Compound; Functional; Remark; Work of adhesion [J m⁻²]
two-layer YSe₃; ML-r2SCAN+rVV10; this method failed a lab check; 0.372
bilayer VAgP2Se6; ML-r2SCAN+rVV10; this method failed a lab check; 0.263
bilayer Ni3WSe8; ML-r2SCAN+rVV10; this method failed a lab check; 0.357
two-layer TaRhSe₅; ML-r2SCAN+rVV10; this method failed a lab check; 0.358
two-layer CoNiTe₄; ML-r2SCAN+rVV10; this method failed a lab check; 0.713
two-layer PdPS; ML-r2SCAN+rVV10; this method failed a lab check; 0.440
two-layer AgIO₃; ML-r2SCAN+rVV10; this method failed a lab check; 0.739
two-layer CuTe₂Se; ML-r2SCAN+rVV10; this method failed a lab check; 0.440
two-layer RhNiTe₄; ML-r2SCAN+rVV10; this method failed a lab check; 0.743
two-layer FeSbS₃; ML-r2SCAN+rVV10; this method failed a lab check; 0.330
two-layer AlTe; ML-r2SCAN+rVV10; this method failed a lab check; 0.215
bilayer Co2PTe2; ML-r2SCAN+rVV10; this method failed a lab check; 0.399